{"formula": "Ca2Ga2Sn2B4O15", "sg": "C2/m", "xc": "ML-HSE06", "optical dielectric constant": 3.14}
{"formula": "RbCu₂Br₃", "sg": "Cmcm", "xc": "ML-r²SCAN and r²SCAN+rVV10", "optical dielectric constant": 3.67}
{"formula": "Ho₂MgHfO₆", "sg": "P1", "xc": "ML-r2SCAN", "r2SCAN-calculated ε_inf": 3.87}
{"formula": "MgNbOsAl", "sg": "F-43m", "xc": "ML-HSE06", "optical dielectric constant": 21.8}
{"formula": "Li2MgZnN2", "sg": "P2/m", "xc": "ML-r2SCAN", "optical dielectric constant": 5.34}
{"formula": "TlBaSrYCu₂O₇", "sg": "Pm", "xc": "ML-r2SCAN", "r2SCAN-calculated ε_inf": 5.89}
{"formula": "ordered In₀.₄Ga₀.₆As", "sg": "Imm2", "xc": "ML-r2SCAN", "r2SCAN-calculated ε_inf": 12.3}
{"formula": "SrAl₂O₄", "sg": "P2₁/m", "xc": "ML-r2SCAN", "optical dielectric constant": 3.05}
{"formula": "Y₃Sb₅O₁₂", "sg": "I4₁32", "xc": "ML-HSE06", "optical dielectric constant": 4.37}
{"formula": "ordered Hg₀.₅Zn₀.₅InAlSnAsP₃", "sg": "P1", "xc": "ML-r2SCAN", "r2SCAN-calculated ε_inf": 10.5}
{"formula": "SnOF₂", "sg": "Pca2₁", "xc": "ML-HSE06", "optical dielectric constant": 2.85}
{"formula": "CaGaAlSe₄", "sg": "P4/nbm", "xc": "ML-r2SCAN", "r2SCAN-calculated ε_inf": 5.84}
{"formula": "Na₂Sn₅Te₄Se₃S₅", "sg": "P1", "xc": "ML-r2SCAN", "r2SCAN-calculated ε_inf": 7.65}
{"formula": "ordered MgGeAs₀.₅P₁.₅", "sg": "C2", "xc": "ML-r²SCANh", "optical dielectric constant": 8.3}
{"formula": "BaTaSbO₆", "sg": "P3", "xc": "ML-r²SCANh", "optical dielectric constant": 3.36}
{"formula": "ordered Ca₃BiAs₀.₅P₀.₅", "sg": "P2₁/c", "xc": "ML-r²SCAN and r²SCAN+rVV10", "optical dielectric constant": 8.7}
{"formula": "CaSc2HfS6", "sg": "R3", "xc": "ML-HSEsol", "optical dielectric constant": 6.36}
{"formula": "Tm₂HfNi₂BiSbO₁₀", "sg": "P1̄", "xc": "ML-HSE06, on the structure from r²SCAN+U", "optical dielectric constant": 4.82}
{"formula": "NaScGeO4", "sg": "P-4", "xc": "ML-HSE06", "optical dielectric constant": 2.79}
{"formula": "K₃CeAc₂S₆", "sg": "C2/m", "xc": "ML-r²SCAN and r²SCAN+rVV10", "optical dielectric constant": 4.07}
{"formula": "Si₁₆C₁₇", "sg": "P31m", "xc": "ML-r2SCAN", "optical dielectric constant": 6.65}
{"formula": "Sr3Mg2O5", "sg": "Immm", "xc": "ML-r2SCAN", "optical dielectric constant": 3.46}
{"formula": "Ca₆ScAl(BO₃)₆", "sg": "R3̄", "xc": "ML-r2SCAN", "optical dielectric constant": 3.05}
{"formula": "KSn₃OsF₃", "sg": "Pm3̄m", "xc": "ML-HSE06", "optical dielectric constant": 6.23}